1. RbTeS3 [P-1]: ML-r²SCAN with spin–orbit coupling CB spin splitting 0.0 meV